Q: What does ML-r2SCAN give for YRh₂Si₂ (space group #139)?
A: The second-order elastic constant C44 is 98.1 GPa.

Q: What does ML-r2SCAN give for Mg₇O (space group #225)?
A: The second-order elastic constant C44 is 44.7 GPa.